Machine-learning estimates, not calculations

Crystal; Case; Theory; Result
baddeleyite (ZrO2); Si at a site normally held by O with substitutional Nb on the Zr site as its nearest neighbour; ML-estimated HSE06; binding energy (positive if they attract) (Nb_Zr(-1) + Si_O(-2) → Nb_Zr–Si_O(-3)) 0.11 eV
zinc-blende SiC; nearest-neighbor pair of Zn replacing a Si atom and a N atom occupying a C site; ML-predicted HSE06; fixed-charge binding energy for N_C(+1) + Zn_Si(-1) → N_C–Zn_Si(0) 1.31 eV